Estimated by a model fitted to DFT

{"compound": "alpha-quartz SiO2", "system": "carbon interstitial paired with interstitial silicon", "method": "estimated HSE06 hybrid DFT", "remark": "shallow levels aren't counted", "trap level Et − Ev (0/−) [eV]": 6.31}
{"compound": "4H-SiC", "space_group": "P63mc", "system": "As on Si's site next to Mg on Si's site", "method": "ML-estimated HSE06 hybrid DFT", "pairing energy (isolated defects minus complex) for EF at the CBM [eV]": 0.9}
{"compound": "monoclinic HfO2", "system": "carbon-on-oxygen substitution paired with a lithium-on-hafnium substitution", "method": "surrogate HSE06 hybrid DFT", "pairing energy (isolated defects minus complex) for EF at midgap [eV]": 4.47}
{"compound": "h-BN", "space_group": "P63/mmc", "system": "B on N's site next to Sn on B's site", "method": "ML-HSE06 hybrid DFT", "pairing energy (isolated defects minus complex) for EF at the VBM [eV]": 1.48}